crystal & theory & remark & ΔVT [V] \\
\hline
amorphous SiO₂/HfO₂ gate stack with 75% Po–25% Nd oxide dipole layer & ML-DFT-r2SCAN & a learned potential made the glass; this method failed a lab check; the HfO2 is largely crystalline & -0.80 \\
amorphous SiO₂/HfO₂ gate stack with 75% Ce–25% Ta oxide dipole layer & ML-DFT-r2SCAN & a learned potential made the glass; this method failed a lab check; the HfO2 is largely crystalline & -0.47 \\
amorphous SiO₂/HfO₂ gate stack with 75% Ac–25% Tl oxide dipole layer & ML-DFT-r2SCAN & a learned potential made the glass; this method failed a lab check; the HfO2 is largely crystalline & -0.78 \\
amorphous SiO2/HfO2 with an oxide layer of 75% Li and 25% Nb & ML-DFT-r2SCAN & a learned potential made the glass; this method failed a lab check; the HfO2 is largely crystalline & -0.80 \\
amorphous SiO₂/HfO₂ gate stack with 50% Nb–50% Sn oxide dipole layer & ML-DFT-r2SCAN & a learned potential made the glass; this method failed a lab check; the HfO2 is largely crystalline & -0.16 \\
amorphous SiO₂/HfO₂ gate stack with 75% Na–25% W oxide dipole layer & ML-DFT-r2SCAN & a learned potential made the glass; this method failed a lab check; the HfO2 is largely crystalline & -1.35 \\
amorphous SiO₂/HfO₂ gate stack with 75% B–25% Pr oxide dipole layer & ML-DFT-r2SCAN & a learned potential made the glass; this method failed a lab check; the HfO2 is largely crystalline & -0.33 \\
amorphous SiO2/HfO2 with an oxide layer of 75% B and 25% Cs & ML-DFT-r2SCAN & a learned potential made the glass; this method failed a lab check; the HfO2 is largely crystalline & -0.97 \\
amorphous SiO2/HfO2 with an oxide layer of 50% Ra and 50% Mg, at 10.9×10¹⁴ cations/cm² & ML-DFT-r2SCAN & a learned potential made the glass; this method failed a lab check; the HfO2 is largely crystalline & -0.81 \\
amorphous SiO₂/HfO₂ gate stack with 75% Pr–25% Tl oxide dipole layer & ML-DFT-r2SCAN & a learned potential made the glass; this method failed a lab check; the HfO2 is largely crystalline & -0.76 \\
amorphous SiO₂/HfO₂ gate stack with 75% Cs–25% Zr oxide dipole layer & ML-DFT-r2SCAN & a learned potential made the glass; this method failed a lab check; the HfO2 is largely crystalline & -1.70 \\
amorphous SiO₂/HfO₂ gate stack with 75% Mg–25% Po oxide dipole layer & ML-DFT-r2SCAN & a learned potential made the glass; this method failed a lab check; the HfO2 is largely crystalline & -0.64 \\
amorphous SiO₂/HfO₂ gate stack with 75% W–25% Be oxide dipole layer & ML-DFT-r2SCAN & a learned potential made the glass; this method failed a lab check; the HfO2 is largely crystalline & -0.08 \\
amorphous SiO2/HfO2 with an oxide layer of 75% Na and 25% Tb & ML-DFT-r2SCAN & a learned potential made the glass; this method failed a lab check; the HfO2 is largely crystalline & -1.35 \\
amorphous SiO2/HfO2 with an oxide layer of 75% Pm and 25% Mo & ML-DFT-r2SCAN & a learned potential made the glass; this method failed a lab check; the HfO2 is largely crystalline & -0.42 \\
amorphous SiO₂/HfO₂ gate stack with 75% Mo–25% Ge oxide dipole layer & ML-DFT-r2SCAN & a learned potential made the glass; this method failed a lab check; the HfO2 is largely crystalline & -0.20 \\
amorphous SiO2/HfO2 with an oxide layer of Nb, at 3.6×10¹⁴ cations/cm² & ML-DFT-r2SCAN & a learned potential made the glass; this method failed a lab check; the HfO2 is largely crystalline & -0.24 \\
amorphous SiO2/HfO2 with an oxide layer of 50% Ta and 50% Zr & ML-DFT-r2SCAN & a learned potential made the glass; this method failed a lab check; the HfO2 is largely crystalline & -0.12 \\
amorphous SiO₂/HfO₂ gate stack with 75% La–25% Tc oxide dipole layer & ML-DFT-r2SCAN & a learned potential made the glass; this method failed a lab check; the HfO2 is largely crystalline & -0.53 \\
a-SiO₂/a-HfO₂ heterostructure with a ternary oxide interlayer of 50 cation% Al and 50 cation% Mg at a cation sheet density of 10.9×10¹⁴ cm⁻² & ML-DFT-r2SCAN & a learned potential made the glass; this method failed a lab check; the HfO2 is largely crystalline & -0.13 \\
a-SiO₂/a-HfO₂ heterostructure with a ternary oxide interlayer of 50 cation% Li and 50 cation% U at a cation sheet density of 3.6×10¹⁴ cm⁻² & ML-DFT-r2SCAN & a learned potential made the glass; this method failed a lab check; the HfO2 is largely crystalline & -0.59 \\
amorphous SiO₂/HfO₂ gate stack with 75% Ce–25% Nb oxide dipole layer & ML-DFT-r2SCAN & a learned potential made the glass; this method failed a lab check; the HfO2 is largely crystalline & -0.47 \\
a-SiO₂/a-HfO₂ heterostructure with a ternary oxide interlayer of 50 cation% B and 50 cation% Sc at a cation sheet density of 10.9×10¹⁴ cm⁻² & ML-DFT-r2SCAN & a learned potential made the glass; this method failed a lab check; the HfO2 is largely crystalline & -0.17 \\
amorphous SiO2/HfO2 with an oxide layer of 75% Cs and 25% Te & ML-DFT-r2SCAN & a learned potential made the glass; this method failed a lab check; the HfO2 is largely crystalline & -1.83 \\
a-SiO₂/a-HfO₂ heterostructure with a ternary oxide interlayer of 50 cation% Ca and 50 cation% In at a cation sheet density of 3.6×10¹⁴ cm⁻² & ML-DFT-r2SCAN & a learned potential made the glass; this method failed a lab check; the HfO2 is largely crystalline & -0.58 \\
amorphous SiO2/HfO2 with an oxide layer of 50% Sr and 50% Zr & ML-DFT-r2SCAN & a learned potential made the glass; this method failed a lab check; the HfO2 is largely crystalline & -0.69 \\
amorphous SiO₂/HfO₂ gate stack with 50% Dy–50% Hg oxide dipole layer & ML-DFT-r2SCAN & a learned potential made the glass; this method failed a lab check; the HfO2 is largely crystalline & -0.66 \\
amorphous SiO₂/HfO₂ gate stack with 50% V–50% Ta oxide dipole layer & ML-DFT-r2SCAN & a learned potential made the glass; this method failed a lab check; the HfO2 is largely crystalline & -0.29 \\
amorphous SiO₂/HfO₂ gate stack with 75% Pa–25% Yb oxide dipole layer & ML-DFT-r2SCAN & a learned potential made the glass; this method failed a lab check; the HfO2 is largely crystalline & -0.13 \\
amorphous SiO₂/HfO₂ gate stack with 75% Sr–25% Mg oxide dipole layer & ML-DFT-r2SCAN & a learned potential made the glass; this method failed a lab check; the HfO2 is largely crystalline & -1.01 \\
amorphous SiO₂/HfO₂ gate stack with 50% Eu–50% Li oxide dipole layer & ML-DFT-r2SCAN & a learned potential made the glass; this method failed a lab check; the HfO2 is largely crystalline & -0.70 \\
amorphous SiO₂/HfO₂ gate stack with 75% Lu–25% Mg oxide dipole layer & ML-DFT-r2SCAN & a learned potential made the glass; this method failed a lab check; the HfO2 is largely crystalline & -0.26 \\